LuSi/N-terminated diamond(100)
functional: ML-r2SCAN with HSE06 band edges
remark: this method failed a lab check
hole barrier height: 1.83 eV